ML estimates for known or invented materials (not calculations).

| crystal | space group | system | method | remark | result |
|---|---|---|---|---|---|
| BaAgCuSiTe4 | #82 | - | ML-r2SCAN+rVV10, quasi-harmonic to first order | - | average linear CTE at 300 K (r2SCAN) 13.5 ×10⁻⁶ K⁻¹ |
| Lu2Pt | #62 | - | ML-r²SCAN | - | formation energy per atom -1.04 eV atom⁻¹ |
| Cmce Ga(100) on Pm-3m BaSnO3(100) | - | - | ML-r2SCAN+rVV10 | this method failed a lab check | separation work 1.54 J/m^2 |
| CuH31C18N9O9 (110) | #15 | from the bulk band edges | ML-r²SCAN | - | ionization potential 5.86 eV |
| Ba2MgWO6 (110) | #225 | from the bulk band edges | ML-HSE06 | - | ionization potential 6.96 eV |
| Na2AcErH5 | P-3m1 | (10-11) surface | ML-r²SCAN | - | work function Φ 2.36 eV |
| SrCr2(P2O7)2 | #2 | - | ML-r2SCAN+U | - | hole mass 7.1 m₀ |
| amorphous SiO2–HfO2 dielectric stack incorporating an interlayer of sodium oxide | - | - | ML-r²SCAN | a learned potential made the glass; this method failed a lab check; the HfO2 is largely crystalline | ΔVt -1.634 V |
| amorphous Ti27.11Ta3.31Sc1.65Zr0.99O66.94 | - | - | ML-r2SCAN+rVV10 | a learned potential made the glass | formation energy per atom -3.30 eV atom⁻¹ |
| Ba2NiSbPd | Fdd2 | - | ML-r²SCAN | - | ħω_p 1.90 eV |
| Ca10Bi6Cl3F3 | P-1 | N on Bi's site | ML-HSE06 | further charges may be stable | ε(-/0) − E_v 0.63 eV |
| C4H8Cl2HgN8 | P21/c | - | ML-r2SCAN+rVV10 | - | formation energy per atom -0.14 eV atom⁻¹ |
| β-Al2O3/β-(AlxGa1−x)2O3 (x = 0.75) interface, coherently strained to (001)-oriented β-Ga2O3 | - | - | an ML model of a dielectric-dependent hybrid + spin-orbit coupling | this method failed a lab check | ΔE_v (first layer relative to the second layer) -0.03 eV |
| NiTh3N2 (130) | #63 | - | ML-RPBE | - | energy of adsorption of CO (GGA-RPBE) -1.99 eV |
| Rb2PtH4 (211) | #136 | from the bulk band edges | ML-HSE06 | - | ionization potential 5.47 eV |
| film of Hf5Sn3 on AlGaN2(0001) | - | - | ML-r²SCAN | - | areal energy density of the interface 0.39 J/m^2 |
| Ga8Ag | #139 | - | ML-r²SCAN | - | shear modulus of elasticity 9.6 GPa |
| S impurity in Ir at T = 500 K | - | - | ML-r²SCAN | - | Gibbs free energy of grain boundary segregation -1.90 eV |
| PbLuAuS3 | #63 | point defect V_Lu, growth conditions most conducive to defect formation | ML-r2SCAN+rVV10 with HSE06 band edges | further charges may be stable | formation energy with the Fermi level at midgap 0.48 eV |
| LaYZr2Ag2S8 | #4 | - | ML-r²SCAN | - | incompressibility 70 GPa |
| Na(110) coating on MoC(10−10) | - | - | ML-r2SCAN+rVV10 | this method failed a lab check | ideal work of separation (W_sep) 1.64 J/m^2 |
| amorphous Zr98Sc2 oxynitride with 40% N | - | - | ML-r2SCAN+rVV10 | a learned potential made the glass | formation energy per atom -2.82 eV atom⁻¹ |
| amorphous SnGaTeS (atomic ratio Sn:Ga:Te:S = 7:4:82:7) | - | - | ML-r2SCAN+D3 | a learned potential made the glass | formation energy per atom 0.02 eV atom⁻¹ |
| Pd4SnO5 | #12 | - | ML-r2SCAN+U+rVV10 | - | formation energy per atom -0.87 eV atom⁻¹ |
| Ba3SnGe2Pt4 | #166 | - | ML-r²SCAN | - | formation energy per atom -0.86 eV atom⁻¹ |
| CaAgAsS3 | #198 | - | ML-r²SCAN | without LO-TO splitting | highest phonon wavenumber at q = 0 (without LO–TO splitting) 373 cm^-1 |
| Ga7FeAs8 | #216 | point defect Mg_Ga | ML-HSE06 | further charges may be stable | ε(-/0) − E_v 0.06 eV |
| In4B2S9 | Cmc21 | (010) surface | ML-RPBE | - | energy of adsorption of CO (GGA-RPBE) -0.22 eV |
| film of TiAl on AlSb(001) | - | - | ML-r²SCAN | - | areal energy density of the interface 0.92 J/m^2 |
| Ca4Bi2O9 | #165 | - | ML-r²SCAN | - | Tr(κ_L)/3 of the isotopically pure material at 300 K (BTE, r2SCAN functional) 5.7 W/mK |
| Rb2HgI4 | P21/m | (001) surface | ML-r2SCAN+rVV10 | - | ionization potential 5.67 eV |
| LaB2C | #51 | - | ML-r²SCAN | - | incompressibility 145 GPa |